| crystal | symmetry | functional | maximum longitudinal piezoelectric stress coefficient [C/m2] |
|---|---|---|---|
| MgHgAs8 | P21 | ML-r²SCAN | 0.20 |
| BY<sub>3</sub>O<sub>6</sub> | #5 | ML-r2SCAN and HSE06 | 0.51 |
| Zn2TeSe5 | Cm | ML-r2SCAN+rVV10 and r2SCAN | 0.64 |
| lithium zinc arsenide (LiZnAs) | #216 | ML-r²SCAN | 0.71 |
| Ag<sub>2</sub>HgGeTe<sub>3</sub>Se | #8 | ML-r2SCAN+rVV10 and r2SCAN | 0.55 |
| Sr<sub>2</sub>MnHfS<sub>5</sub> | #36 | ML-r2SCAN and PBEsol+U | 1.04 |
| KVHgPd2Se4 | Pm | ML-r2SCAN+rVV10 and r2SCAN | 0.39 |
| AgZnVO<sub>4</sub> | #82 | ML-r²SCAN | 0.26 |
| Mg<sub>2</sub>PaSiAs<sub>4</sub> | #82 | ML-r²SCAN | 0.20 |
| La<sub>3</sub>CdAlS<sub>7</sub> | #173 | ML-r2SCAN and HSE06 | 1.62 |
| Ba<sub>2</sub>CdAsP | #36 | ML-r2SCAN+rVV10 and r2SCAN | 0.51 |
| Mg<sub>2</sub>TaO(SO<sub>4</sub>)<sub>2</sub> | #108 | ML-r2SCAN+U and HSE06 | 0.46 |
| ordered Mg<sub>0.75</sub>Zn<sub>0.25</sub>Se | #215 | ML-r²SCAN | 0.23 |
| AgCd2GaSe4 | I-42m | ML-r²SCAN | 0.24 |
| silver indium selenide (AgInSe<sub>2</sub>) | #121 | ML-r2SCAN+rVV10 and r2SCAN | 0.28 |
| ordered Ag<sub>3</sub>Ta<sub>0.5</sub>Nb<sub>0.5</sub>Te<sub>4</sub> | #115 | ML-r2SCAN+rVV10 and r2SCAN | 0.10 |
| Cs<sub>6</sub>Ta<sub>5</sub>B<sub>3</sub>Se<sub>12</sub>O<sub>8</sub> | #115 | ML-r²SCAN | 0.10 |
| Ba<sub>2</sub>MnHfS<sub>5</sub> | #36 | ML-r2SCAN and PBEsol+U | 0.64 |
| CuNiHfO<sub>4</sub> | #1 | ML-r²SCAN | 1.36 |
| MgSc<sub>2</sub>GeO<sub>6</sub> | #146 | ML-r²SCAN | 0.57 |
| Ba4Ge5Te2SeS14 | P1 | ML-r2SCAN+rVV10 and r2SCAN | 0.39 |
| CuOCN | #186 | ML-r²SCAN | 0.12 |
| Ag<sub>2</sub>BeSnSe<sub>4</sub> | #82 | ML-r²SCAN | 0.26 |
| La<sub>5</sub>Ti<sub>4</sub>O<sub>16</sub> | #1 | ML-r2SCAN+U and PBEsol+U | 2.90 |
| Tl<sub>3</sub>NbSe<sub>4</sub> | #217 | ML-r2SCAN+rVV10 and r2SCAN | 0.62 |
| BaAs<sub>2</sub>Se<sub>4</sub> | #9 | ML-r2SCAN+rVV10 and r2SCAN | 0.53 |
| LiAlRh<sub>4</sub>O<sub>8</sub> | #216 | ML-r²SCAN | 0.09 |
| Sr<sub>3</sub>Ca<sub>9</sub>La<sub>2</sub>Mg<sub>3</sub>Sb<sub>9</sub>As<sub>3</sub> | #36 | ML-r2SCAN+rVV10 and r2SCAN | 0.19 |
| Ga<sub>2</sub>Si<sub>2</sub>O<sub>5</sub>(OCs)<sub>4</sub> | #1 | ML-r2SCAN+rVV10 and r2SCAN | 0.13 |
| Ag3VSe4 | Cc | ML-r2SCAN+rVV10 and r2SCAN | 0.23 |
| ZnSeCN | #160 | ML-r²SCAN | 0.15 |
| Ba<sub>2</sub>ZnHfS<sub>5</sub> | #36 | ML-r²SCAN | 0.32 |